Estimates, from a fitted model

Each compound, then its ML-estimated lattice parameter c [Å]
La10Ge8S3 [P6/mmm]: 7.8
Mo15Na3Se17 [P63/m]: 7.4
Au0.11Pd0.89S2 [P-3m1]: 7.4
Cs3NiH5 [P4/mbm]: 6.8
MnH7C3NO5.85Te0.15 [P63]: 8.3
BaTl2 [P63/mmc]: 7.8
AuNiSm [P63mc]: 6.5
Bi4Eu [I4/mmm]: 8.7
Cu2Ga2Nd3N3 [I4/mmm]: 16.1
V6Fe7 [R-3m]: 13.1
Sr(BH)2 [P-3m1]: 4.42
Si5Sb3 [I4/mcm]: 10.1
VHfGe3 [P63/mmc]: 7.7
Ni4AgV3O12 [I-42d]: 10.0
Co2LaGe2C [P4/mmm]: 6.7
Hf2Cs3I9 [P63/mmc]: 12.3